Estimates, from a fitted model

For each compound: ML-estimated volume per atom [Å^3]; ML-estimated Debye temperature [kelvin]
Nd2ZnNiO5, 12.28 397
SrTiF6, 13.67 341
H2Os2Cl4O3, 16.97 193
P-1 ZnMoCl6, 23.7 204
Na3NbHOF7, 12.82 337
Ba2NF, 23.2 221
Nd10C5Br4, 23.1 261
F6HgSbSe2, 18.68 169